Values estimated by a neural network for materials that may not exist (not calculations)

Within ML-r²SCAN, Cs5Ho4Si4O16F (space group I-4, No. 82) is found to have a me* of 0.5 m_0.